Estimated by a model fitted to DFT

* P63mc BeO(10-10) on R-3m RbLuO2(0001): estimated r2SCAN+rVV10 interfacial work of separation 0.35 J/m²
* Fm-3m MgO(100) on Fm-3m K2PdCl6(100): estimated r2SCAN+rVV10 interfacial work of separation 0.27 J/m²
* LaNi₂(111)/VIr₃(111) junction: estimated r2SCAN+rVV10 interfacial work of separation 3.54 J/m²
* Nd(0001)/Na₃P(10-10) junction: estimated r2SCAN+rVV10 (remark: this method failed a lab check: work of separation) interfacial work of separation 0.78 J/m²
* YN(100)/ferroelectric orthorhombic ZrO₂(100) junction: estimated r2SCAN+rVV10 interfacial work of separation 1.78 J/m²
* Pm-3m Na3OCl(110) on P42/mnm MgF2(100): estimated r2SCAN+rVV10 interfacial work of separation 0.33 J/m²
* NbGe₂(10-10)/BaSnO₃(100) junction: estimated r2SCAN+rVV10 (remark: this method failed a lab check: work of separation) interfacial work of separation 2.22 J/m²
* ZnAl₂S₄(110)/ScAlO₃(100) junction: estimated r2SCAN+rVV10 interfacial work of separation 1.04 J/m²
* Al(001) on Ti5Si3(10−10) (Mn5Si3 structure): estimated r2SCAN+rVV10 (remark: this method has passed no lab check, and failed one on pairs that react) interfacial work of separation 2.81 J/m²
* YbSi₂(11-21)/RhSi(110) junction: estimated r2SCAN+rVV10 interfacial work of separation 2.42 J/m²
* Sr₂ZnN₂(001)/KTaO₃(110) junction: estimated r2SCAN+rVV10 interfacial work of separation 0.88 J/m²
* Li(110)/AlInN₂(010) [wurtzite (10-10)] junction: estimated r2SCAN+rVV10 (remark: this method failed a lab check: work of separation) interfacial work of separation 2.09 J/m²